Estimated by a model fitted to DFT

Crystal & Space group & Case & Theory & Result \\
\hline
rutile (TiO$_2$) & - & vacancy-Lu pair (V$_{O}$–Lu$_{Ti}$) & estimated HSE06 hybrid DFT & association energy for (Lu$_{Ti}$–V$_{O}$)$^{•}$ from Lu$_{Ti}$′ + V$_{O}^{••}$ (energy released on pairing) 0.09 eV \\
β-Ga2O3 & C2/m & La on Ga's site next to S on O's site & surrogate HSE06 hybrid DFT & association energy for (La$_{Ga}$–S$_{O}$)$^{×}$ from La$_{Ga}^{×}$ + S$_{O}^{×}$ (energy released on pairing) -0.24 eV \\
InGaZnO$_4$ & P2/m & F-Mg pair (F$_{i}$–Mg$_{In}$), modeled as an ordered alloy & ML-HSE06 hybrid DFT & association energy for E$_F$ at midgap (energy released on pairing) -0.11 eV \\
diamond cubic Si & Fd-3m & Ag on Si's site next to interstitial Be & ML-predicted HSE06 hybrid DFT & association energy for (Ag$_{Si}$–Be$_{i}$)′ from Ag$_{Si}$′ + Be$_{i}^{×}$ (energy released on pairing) 1.49 eV \\